Estimated by a model fitted to DFT

Crystal; Space group; Case; Functional; Migration barrier [eV]
HfO2; P21/c; Fe migration by the interstitial mechanism, monoclinic, charge +3; ML-estimated r2SCAN; 3.25
garnet Y3Al5O12; Ia-3d; Sn hopping between interstitial positions, net charge +4; surrogate HSE06; 1.67
diamond-cubic C; Fd-3m; vacancy-assisted diffusion of substitutional Be on C sites, doubly positive; ML-HSE06; 5.18
3C-SiC; F-43m; Co hopping between interstitial positions, doubly positive; ML-r2SCAN; 2.4
zincblende AlAs; F-43m; Ga hopping between interstitial positions, triply positive; estimated r2SCAN; 1.37
monoclinic ZrO2; P2_1/c; C hopping between interstitial positions, net charge 0; estimated HSE06; 2.21
rutile SnO2; P4_2/mnm; vacancy-assisted diffusion of substitutional W on Sn sites, triply negative; ML-estimated r2SCAN; 3.68
bulk 2H-MoS2; P6_3/mmc; W hopping between interstitial positions, singly positive; ML-r2SCAN; 1.29
ZnTe; F-43m; Bi migration by the interstitial mechanism, zinc-blende, charge +1; surrogate HSE06; 0.88
corundum Al2O3; R-3c; vacancy-assisted diffusion of substitutional Cd on Al sites, triply negative; estimated r2SCAN; 2.49
BAs; F-43m; vanadium migration by the interstitial mechanism, zinc-blende, charge +4; surrogate r2SCAN; 2.48
TiO2; I41/amd; Co migration by the interstitial mechanism, anatase, charge +2; ML-HSE06; 0.82
GaP; F-43m; Pt migration by the interstitial mechanism, zinc-blende, charge +2; ML-r2SCAN; 1.03
zircon-type ZrSiO4; I4_1/amd; Br hopping between interstitial positions, triply positive; estimated r2SCAN; 1.16
wurtzite ZnO; P6_3mc; vacancy-assisted diffusion of substitutional Fe on Zn sites, singly negative; ML-predicted r2SCAN; 1.32
β-Ga2O3; C2/m; vacancy-assisted diffusion of substitutional Li on Ga sites, net charge -5; surrogate r2SCAN; 1.62